{"formula": "CaLaAgSeS2", "sg": "R3m", "case": "Gd on La's site", "xc": "ML-DFT-HSE06", "remark": "further charges may be stable; 4f levels left out", "transition level below conduction band (+1/0) [eV]": 2.7}
{"formula": "Sr3(SbO3)Bi", "sg": "P63/mmc", "case": "C on Bi's site", "xc": "ML-DFT-HSE06", "remark": "further charges may be stable", "transition level below conduction band (+1/0) [eV]": 1.2}
{"formula": "rhombohedral Tl2Ag15Rh3O15", "sg": "R-3c, #167", "case": "substitutional Fe on the Rh site (Fe_Rh)", "xc": "ML-DFT-HSE06", "remark": "further charges may be stable", "transition level below conduction band (+1/0) [eV]": 0.7}
{"formula": "monoclinic Ag2In2SeS3", "sg": "C2, #5", "case": "substitutional F on the S site (F_S)", "xc": "ML-DFT-HSE06", "remark": "further charges may be stable", "transition level below conduction band (+1/0) [eV]": 0.0}